Predictions of a model fitted to DFT for known or invented materials (not simulated directly).

Calculations on LaTiO₂N [Imma] with ML-PBEsol yield a bulk modulus of 198 GPa.
Calculations on Ti₄Cd₂N [Fd3̄m] with ML-PBEsol yield a bulk modulus of 129 GPa.
With ML-r2SCAN+rVV10, we obtain for CsYZnTe3 [Cmcm] a bulk modulus of 22.8 GPa.
Calculations on Ni3HfO5 [Cmcm] with ML-r2SCAN+U yield a bulk modulus of 188 GPa.